A fitted model's guesses for real and hypothetical materials

At the ML-r2SCAN with HSE06 band edges level, an aluminum atom occupying a silicon lattice site in Ag₄CdSi₂S₇ (Cc, monoclinic) (remark: further charges may be stable) shows a transition level ε(0/−1) measured from the VBM of 0.23 eV.
At the ML-r2SCAN with HSE06 band edges level, a barium-on-gold antisite defect in Ba₄AgAuO₆ (Cmcm, orthorhombic) (remark: further charges may be stable) shows a transition level ε(0/−1) measured from the VBM of 0.92 eV.
According to ML-HSE, a vacancy on the cerium sublattice in Ce₂MnSe₄ (Pc, monoclinic) (remark: further charges may be stable) has a transition level ε(0/−1) measured from the VBM of 0.47 eV.
At the ML-r2SCAN+rVV10 with HSE06 band edges level, a magnesium atom occupying a lanthanum lattice site in BaLaLiSe₂S (Cmcm, orthorhombic) (remark: further charges may be stable) shows a transition level ε(0/−1) measured from the VBM of 0.66 eV.
According to ML-HSE, a hydrogen interstitial in strontium vanadate fluorapatite (Sr₅V₃O₁₂F) (remark: further charges may be stable) has a transition level ε(0/−1) measured from the VBM of 4.81 eV.
At the ML-r2SCAN with HSE06 band edges level, a vanadium atom occupying an yttrium lattice site in SrY₂O₄ (Fd-3m, cubic) (remark: further charges may be stable) shows a transition level ε(0/−1) measured from the VBM of 4.30 eV.
According to ML-r2SCAN with HSE06 band edges, an iodine atom occupying an oxygen lattice site in Ag₆Mo₁₀O₃₃ (P-1, triclinic) (remark: further charges may be stable) has a transition level ε(0/−1) measured from the VBM of 2.60 eV.
According to ML-r2SCAN+rVV10 with HSE06 band edges, interstitial H in W2MoSe6 (P-6m2) (remark: further charges may be stable) has a transition level ε(0/−1) measured from the VBM of 1.45 eV.
At the ML-DD-RSH-CAM level, a vacancy on the tellurium sublattice in Ag₂Al₂TeSe₃ (C2, monoclinic) (remark: further charges may be stable) shows a transition level ε(0/−1) measured from the VBM of 1.87 eV.
At the ML-HSE level, a carbon atom occupying a sulfur lattice site in BaU₂S₅ (P2₁/c, monoclinic) (remark: further charges may be stable) shows a transition level ε(0/−1) measured from the VBM of 0.95 eV.
According to ML-DD-RSH-CAM, an indium atom occupying an yttrium lattice site in Y₃Al₅O₁₂ (Ia-3d, cubic) (remark: further charges may be stable) has a transition level ε(0/−1) measured from the VBM of 6.26 eV.
According to ML-HSE, a carbon atom occupying an oxygen lattice site in ZnSnO₃ (R-3, rhombohedral) (remark: further charges may be stable) has a transition level ε(0/−1) measured from the VBM of 2.99 eV.
At the ML-DD-RSH-CAM level, a nitrogen atom occupying an oxygen lattice site in LaZnPO (P4/nmm, tetragonal) (remark: further charges may be stable) shows a transition level ε(0/−1) measured from the VBM of 0.02 eV.
At the ML-r2SCAN with HSE06 band edges level, a phosphorus atom occupying a sulfur lattice site in TmAgS₂ (I4₁md, tetragonal) (remark: further charges may be stable; 4f levels left out) shows a transition level ε(0/−1) measured from the VBM of 0.35 eV.
At the ML-HSE level, a sulfur-on-lithium antisite defect in LiYTeS (P3m1, trigonal) (remark: further charges may be stable) shows a transition level ε(0/−1) measured from the VBM of 0.83 eV.
According to ML-HSE, Li on Sr's site in Sr2InAlO5 (Ima2) (remark: further charges may be stable) has a transition level ε(0/−1) measured from the VBM of 0.33 eV.
According to ML-HSE, a vacancy on the zinc sublattice in Mg₃ZnMo₂O₈ (C2/c, monoclinic) (remark: further charges may be stable) has a transition level ε(0/−1) measured from the VBM of 1.01 eV.
According to ML-DD-RSH-CAM, a vacancy on the fluorine sublattice in SrInF₅ (C2/c, monoclinic) (remark: further charges may be stable) has a transition level ε(0/−1) measured from the VBM of 8.91 eV.
According to ML-HSE, a lithium atom occupying a zinc lattice site in NaZn₂Ga₂AgI₆ (Cm, monoclinic) (remark: further charges may be stable) has a transition level ε(0/−1) measured from the VBM of 0.31 eV.
According to ML-HSE, a nitrogen atom occupying a sulfur lattice site in MgS (R3m, rhombohedral) (remark: further charges may be stable) has a transition level ε(0/−1) measured from the VBM of 1.31 eV.
According to ML-DD-RSH-CAM, a phosphorus atom occupying a selenium lattice site in Be₂ZnSe₂S (Cmc2₁, orthorhombic) (remark: further charges may be stable) has a transition level ε(0/−1) measured from the VBM of 1.13 eV.
At the ML-r2SCAN+rVV10 with HSE06 band edges level, a vacancy on the vanadium sublattice in BiVSiO₆ (P-1, triclinic) (remark: further charges may be stable) shows a transition level ε(0/−1) measured from the VBM of 1.49 eV.
At the ML-HSE level, the nitrogen self-interstitial in SrBe₂N₂ (I4/mcm, tetragonal) (remark: further charges may be stable) shows a transition level ε(0/−1) measured from the VBM of 1.73 eV.
According to ML-PBE0, Y on O's site in PbPa2O6 (P-3m1) (remark: further charges may be stable) has a transition level ε(0/−1) measured from the VBM of 2.71 eV.
According to ML-r2SCAN with HSE06 band edges, an aluminum atom occupying a titanium lattice site in Sr₃Ti₂O₇ (I4/mmm, tetragonal) (remark: further charges may be stable) has a transition level ε(0/−1) measured from the VBM of 0.69 eV.
At the ML-r2SCAN with HSE06 band edges level, an aluminum atom occupying a germanium lattice site in MgGeO₃ (C2/c, monoclinic) (remark: further charges may be stable) shows a transition level ε(0/−1) measured from the VBM of 1.38 eV.
At the ML-HSE level, a selenium-on-tungsten antisite defect in W₂Se₃S (P3m1, trigonal) (remark: further charges may be stable) shows a transition level ε(0/−1) measured from the VBM of 0.88 eV.
At the ML-HSE level, a fluorine atom occupying an oxygen lattice site in Ba(ClO₃)₂·H₂O (C2/c, monoclinic) (remark: further charges may be stable) shows a transition level ε(0/−1) measured from the VBM of 3.68 eV.
At the ML-HSE level, a nitrogen atom occupying a selenium lattice site in CdSe (F-43m, cubic) (remark: further charges may be stable) shows a transition level ε(0/−1) measured from the VBM of 0.19 eV.
According to ML-HSE, a lanthanum atom occupying a calcium lattice site in Ca₃Al₂Si₃O₁₂ garnet (remark: further charges may be stable) has a transition level ε(0/−1) measured from the VBM of 7.14 eV.
At the ML-HSE level, a lithium atom occupying a zinc lattice site in ZnSnN₂ (I-42d, tetragonal) (remark: further charges may be stable) shows a transition level ε(0/−1) measured from the VBM of 0.04 eV.
According to ML-DD-RSH-CAM, a holmium atom occupying an yttrium lattice site in Cs₃Y(PO₄)₂ (P2₁, monoclinic) (remark: further charges may be stable; 4f levels left out) has a transition level ε(0/−1) measured from the VBM of 7.97 eV.